Rough figures, taken from calculations and perturbed at random

monoclinic hafnium oxide, Al–Lu defect pair (Al_Hf–Lu_Hf)
functional: approximate HSE06
remark: the host may rearrange around Al_Hf–Lu_Hf(0)
E_b (> 0 is attractive) for Al_Hf⁰ + Lu_Hf⁰ ⇌ (Al_Hf–Lu_Hf)⁰: 1.09 eV

wurtzite GaN (P63mc), C on Ga's site next to Ca on Ga's site
functional: approximate HSE06
E_b (> 0 is attractive) for E_F at the VBM: 1.45 eV

α-Al2O3 (R-3c), La on Al's site next to Zn on Al's site
functional: approximate HSE06
E_b (> 0 is attractive) for La_Al⁺¹ + Zn_Al⁰ ⇌ (La_Al–Zn_Al)⁺¹: 0.45 eV